compound  symmetry  method  remark  estimated band-gap energy [eV]
AgTeO3  C2/m  ML-HSE06  -  2.04
rhombohedral DyH<sub>2</sub>Cl  R-3m, rhombohedral  ML-HSE06  4f levels left out  2.14
tetragonal BaTeO<sub>2</sub>(SO<sub>4</sub>)  P-42<sub>1</sub>m, tetragonal  ML-HSE06  -  4.87
triclinic CuCrF<sub>8</sub>  P-1, triclinic  ML-HSE06  -  2.49
rhombohedral CeRh<sub>3</sub>Pa<sub>4</sub>C<sub>8</sub>  R-3m, rhombohedral  ML-HSE06  -  0.00
InAsO4  C2221  ML-HSE06  -  4.01
triclinic C<sub>14</sub>H<sub>15</sub>Br<sub>3</sub>OS<sub>2</sub>  P-1, triclinic  ML-HSE06  -  3.58
monoclinic Pb<sub>2</sub>MnTeO<sub>6</sub>  C2/m, monoclinic  ML-HSE06  -  2.66
Ca3TcMn4O12  Pm  ML-HSE06  -  0.04
Mg3ZnTe4  P-43m  ML-DD-RSH-CAM with spin-orbit coupling  -  3.13
RbErTe2  R-3m  ML-GW (G₀W₀@r²SCAN)  4f levels left out  2.68
monoclinic Ac<sub>2</sub>TeSF<sub>2</sub>  Cm, monoclinic  ML-HSE06  -  2.60
trigonal Ca<sub>2</sub>Hf<sub>7</sub>O<sub>16</sub>  P-31m, trigonal  ML-HSE06  -  5.72
monoclinic C7H5AgN2  #14  ML-HSE06  -  3.61
orthorhombic K<sub>2</sub>Mn<sub>3</sub>AlTe<sub>4</sub>  Cmmm, orthorhombic  ML-HSE06 with spin-orbit coupling  -  1.72
monoclinic Cr<sub>2</sub>O<sub>2</sub>(BO<sub>3</sub>)  C2/c, monoclinic  ML-HSE06  -  0.33
tetragonal SrCa<sub>3</sub>TiN<sub>4</sub>  P422, tetragonal  ML-HSE06  -  2.90
MgAl2SnP4  I-4  ML-evGW0  -  2.58
trigonal Y<sub>2</sub>GeAs<sub>3</sub>  P-3m1, trigonal  ML-HSE06 with spin-orbit coupling  -  0.00
orthorhombic ScFe<sub>15</sub>AsN<sub>4</sub>  Cmcm, orthorhombic  ML-HSE06  -  0.00
rhombohedral rubidium niobate  R-3, rhombohedral  ML-HSE06  -  5.56
triclinic Ba<sub>4</sub>GeSb<sub>4</sub>  P-1, triclinic  ML-HSE06  -  0.59
rhombohedral Mg<sub>2</sub>SbNbO<sub>6</sub>  R3, rhombohedral  ML-DD-r²SCANH with spin-orbit coupling  -  3.99
Rb4CdP2  R-3m  ML-HSE06  -  1.34
tetragonal Li<sub>6</sub>Sn<sub>2</sub>O<sub>7</sub>  P-42<sub>1</sub>m, tetragonal  ML-HSE06  -  4.20
V2S9  Cm  ML-HSE06  -  2.05
triclinic NaAlSn<sub>2</sub>F<sub>8</sub>  P-1, triclinic  ML-HSE06  -  4.99
orthorhombic AlO(NO<sub>3</sub>)  Pbca, orthorhombic  ML-DD-r²SCANH with spin-orbit coupling  -  8.33
tetragonal SmBiO<sub>2</sub>Cl<sub>2</sub>  P4mm, tetragonal  ML-HSE06  4f levels left out  3.84
orthorhombic K<sub>2</sub>Al(SO<sub>4</sub>)Br<sub>3</sub>  Pbcn, orthorhombic  ML-HSE06  -  5.75
rhombohedral La<sub>3</sub>SnO<sub>6</sub>  R3, rhombohedral  ML-G0W0 with spin-orbit coupling  -  4.14
PbSb2S4  P-1  ML-HSE06  -  1.77